Calculated results with some random noise added

Calculations on tantalum interstitial migration in monoclinic ZrO2 (5+ charge state) with approximate r2SCAN (remark: The lowest form's or the saddle's largest moves, in the smaller cell and then in HSE06, add up to over 0.8 Å, so HSE06's value is less sure) yield a migration energy (Em) parallel to [1 0 1] of 2.52 eV. With approximate r2SCAN, we obtain for chlorine interstitial migration in corundum Al2O3 (1- charge state) (remark: In r2SCAN a form with the displaced host atom further from the guest, or the host further rearranged, lies up to 0.2 eV below the lowest compact form; The r2SCAN search in 270 sites also met a path whose top is at only about 0.8 eV) a migration energy (Em) for three-dimensional transport of 0.63 eV. With approximate r2SCAN, we obtain for N migration by the vacancy mechanism in LaAlO3 in R-3c (rhombohedral, on O's site, paired with a vacancy of O, charge +1) a migration energy (Em) for three-dimensional transport of 1.19 eV. With approximate r2SCAN, we obtain for carbon interstitial migration in CdTe (neutral charge state, unpaired electrons: 2) (remark: If the spin changes on the way, to 0 unpaired electrons, the barrier in r2SCAN could be as low as 0.78 eV; If the spin changes on the way, to 0 unpaired electrons, the barrier in HSE06 could be as low as 0.80 eV) a migration energy (Em) for three-dimensional transport of 1.51 eV. Calculations on migration of the Te_Si–V_Si pair in 3C-SiC (1+ charge state, unpaired electrons: 1) with approximate r2SCAN yield a migration energy (Em) for three-dimensional transport of 5.8 eV. With approximate HSE06, we obtain for Si migration by the interstitial mechanism in CaF2 in Fm-3m (fluorite-type, charge 0) a migration energy (Em) for three-dimensional transport of 0.38 eV.